compound	space group	system	method	result
Pt7Zn(111) slab	Fm-3m, cubic	-	an ML model of the study of adsorption in HSE06 (starting from r²SCAN's structures)	F adsorption energy (HSE06) 0.58 eV
MgMo3N4	R-3m	(01-18) surface	ML-RPBE	energy of hydrogen adsorption with the revised Perdew–Burke–Ernzerhof (RPBE) functional -0.48 eV
Zn2MoTl(001) slab	P4/mmm, tetragonal	-	an ML model of the study of adsorption in HSE06+D4 (starting from r²SCAN+rVV10's structures)	energy of adsorption of CO from the D4-corrected HSE06 hybrid functional -1.07 eV
SmTaON2	P212121	(100) surface	ML-BEEF-vdW, on RPBE's structures	Cl adsorption energy (BEEF-vdW) -1.16 eV
Tm2V3Ge4(01-12) slab	R-3, rhombohedral	-	ML-RPBE	energy of oxygen adsorption with the revised Perdew–Burke–Ernzerhof (RPBE) functional -2.17 eV
LaMg4In2	P42/mnm	(211) surface	ML-RPBE	energy of sulfur adsorption with the revised Perdew–Burke–Ernzerhof (RPBE) functional -2.37 eV
Zr2Ta2N3(31-1) slab	C2/m, monoclinic	-	ML-DFT (r2SCAN)	DFT-r2SCAN adsorption energy of atomic chlorine -2.45 eV
NaMg3As4(0001) slab	P-3m1, trigonal	-	ML-RPBE	energy of oxygen adsorption with the revised Perdew–Burke–Ernzerhof (RPBE) functional 0.49 eV
Y3Zr9P2N(0001) slab	P-3m1, trigonal	-	ML-DFT (r2SCAN)	E_ads of OH (r2SCAN) -2.86 eV
MgGa	P4/mmm	(113) surface	ML-RPBE	energy of chlorine adsorption with the revised Perdew–Burke–Ernzerhof (RPBE) functional -1.52 eV
Sc11Cu4Al9(100) slab	Cmmm, orthorhombic	-	ML-DFT (r2SCAN)	DFT-r2SCAN adsorption energy of atomic chlorine -3.09 eV
Mn3Pd3Zn2(11-20) slab	R3m, rhombohedral	-	an ML model of the study of adsorption in HSE06 (starting from r²SCAN's structures)	energy of adsorption of OH from the Heyd–Scuseria–Ernzerhof (HSE06) functional -0.80 eV
Y13Ag4MoN4(001) slab	P4/nmm, tetragonal	-	an ML model of the study of adsorption in HSE06+D4 (starting from r²SCAN's structures)	H* adsorption energy ΔE_ads (hybrid DFT, HSE06+D4) -1.00 eV
MnNi2	Immm	(013) surface	an ML model of the study of adsorption in HSE06+D4 (starting from r²SCAN's structures)	O* adsorption energy ΔE_ads (hybrid DFT, HSE06+D4) -0.50 eV
Ti3MnMo(010) slab	C2/m, monoclinic	-	an ML model of the study of adsorption in HSE06+D4 (starting from r²SCAN's structures)	energy of adsorption of OH from the D4-corrected HSE06 hybrid functional -2.46 eV
SrMgGa3Cu(111) slab	Fmmm, orthorhombic	-	an ML model of the study of adsorption in HSE06 (starting from r²SCAN's structures)	Cl adsorption energy (HSE06) -1.94 eV
V2RhSn2(001) slab	P4/nmm, tetragonal	-	ML-RPBE	ΔE_OH* (RPBE) 0.40 eV
LaRu2SiN(130) slab	Cmcm, orthorhombic	-	ML-RPBE	ΔE_OH* (RPBE) -1.06 eV
Lu5Re2C7(031) slab	Cmmm, orthorhombic	-	ML-RPBE	energy of hydrogen adsorption with the revised Perdew–Burke–Ernzerhof (RPBE) functional -0.81 eV
Al5Zn8Ga5Ir6(001) slab	C2/m, monoclinic	-	ML-RPBE	energy of nitrogen adsorption with the revised Perdew–Burke–Ernzerhof (RPBE) functional 0.57 eV
Rh2PdSi(112) slab	Cmcm, orthorhombic	-	ML-BEEF-vdW, on RPBE's structures	O adsorption energy (BEEF-vdW) 0.25 eV
Y6Rh7Al16(110) slab	Fm-3m, cubic	-	ML-DFT (r2SCAN)	DFT-r2SCAN adsorption energy of atomic hydrogen -1.17 eV
PdMo2(110) slab	Immm, orthorhombic	-	an ML model of the study of adsorption in HSE06 (starting from r²SCAN's structures)	O adsorption energy (HSE06) -1.25 eV
BaRhIrP2	I-4m2	(110) surface	an ML model of the study of adsorption in HSE06+D4 (starting from r²SCAN's structures)	energy of adsorption of OH from the D4-corrected HSE06 hybrid functional -1.05 eV
VCu4Si(100) slab	C2/m, monoclinic	-	ML-DFT (r2SCAN)	DFT-r2SCAN adsorption energy of atomic hydrogen -0.49 eV
TiTa2W	Immm	(105) surface	an ML model of the study of adsorption in HSE06 (starting from r²SCAN's structures)	H adsorption energy (HSE06) -1.19 eV
Sc3Mg4Al(103) slab	I4/mmm, tetragonal	-	ML-RPBE	ΔE_CO* (RPBE) -2.43 eV
Pd2Sb(0001) slab	P-62m, hexagonal	-	an ML model of the study of adsorption in HSE06+D4 (starting from r²SCAN's structures)	C* adsorption energy ΔE_ads (hybrid DFT, HSE06+D4) 3.83 eV
TmZr5(10-10) slab	P-62m, hexagonal	-	ML-RPBE	ΔE_OH* (RPBE) -2.16 eV
MnZn3InRu(102) slab	P4/mmm, tetragonal	-	an ML model of the study of adsorption in HSE06 (starting from r²SCAN+rVV10's structures)	S adsorption energy (HSE06) -1.65 eV
L12 Ni3In(111) slab	-	-	ML-RPBE	energy of nitrogen adsorption with the revised Perdew–Burke–Ernzerhof (RPBE) functional -0.01 eV
LiAgSn2Se3(012) slab	P-1, triclinic	-	ML-DFT (r2SCAN)	DFT-r2SCAN adsorption energy of atomic carbon 4.78 eV